Predictions of a model fitted to DFT for known or invented materials (not first-principles results)

Q: What does ML-r2SCAN+rVV10 with HSE06 band edges give for Sb (0001)/KCl (001) (rock salt type)?
A: The electron barrier height is 3.6 eV.

Task: estimate the ML-r2SCAN+rVV10 with HSE06 band edges result for Sb (0001)/WO₃ (1̄01) (monoclinic tungsten trioxide type).
Answer: electron barrier height 0.1 eV

Q: What does ML-r2SCAN+rVV10 with HSE06 band edges give for Cd(0001) on La2SiO5(100) (X1 oxyorthosilicate structure)?
A: The electron barrier height is 2.5 eV.

Q: What does ML-r2SCAN+rVV10 with HSE06 band edges give for TiAl(101) on Sc2O3(110) (bixbyite structure)?
A: The electron barrier height is 1.4 eV.